the ZrAuGe$_{2}$(112) surface (space group P4/mmm) was studied in ML-r²SCAN, where its adsorption energy of S by r2SCAN equals -1.38 eV.

Within ML-HSE, Sb$_{\mathrm{Te}}$ in BiSiTe$_{3}$ (space group P$\bar{3}$1m) (remark: further charges may be stable) is found to have a transition level above valence band (+1/0) of 0.01 eV.

amorphous TiYLaO$_{x}$N$_{y}$ (Ti:Y:La = 44:32:24, O:N = 40:60) was studied in ML-r2SCAN+rVV10 (remark: a learned potential made the glass), where its Young's modulus equals 110 GPa.

AgBi2IrO6 (space group R3) was studied in ML-r²SCAN, where its phonon-limited resistivity at 300 K equals 124 μΩ cm.

the inverse Heusler Fe$_{2}$RuSi(110) surface was studied in ML-r²SCAN, where its work function equals 4.72 eV.

Within ML-r²SCAN, LiY$_{4}$Hf$_{2}$Ag$_{3}$S$_{12}$ (space group P$\bar{3}$1m) is found to have an electronic permittivity of 6.85.

Within ML-r2SCAN+rVV10 with HSE06 band edges, a bcc chromium (110)/tetragonal cadmium tin arsenide (110) stack (remark: this method failed a lab check) is found to have an electron barrier of -0.52 eV.

Within ML-r²SCAN, the CuNiPtS$_{4}$(103) surface (space group Imma) is found to have a work function of 5.59 eV.

Within ML-r2SCAN+rVV10 with HSE06 band edges, a wurtz-stannite AgCd$_{2}$GaS$_{4}$ (110)/cubic gallium arsenide (110) stack is found to have a valence offset (film less substrate) of -1.29 eV.

a zinc-blende zinc telluride (110)/trigonal lanthanum oxide (0001) stack was studied in ML-r2SCAN+rVV10 with HSE06 band edges, where its valence offset (film less substrate) equals 1.94 eV.

Ca2CdAsN (space group P4/mmm) was studied in ML-r²SCAN, where its estimated band gap equals 0.00 eV.

The (112) surface of Tb2OsNi4Si2 (space group I4/mmm) was studied in ML-r²SCAN, where its adsorption energy of Cl by r2SCAN equals -2.41 eV.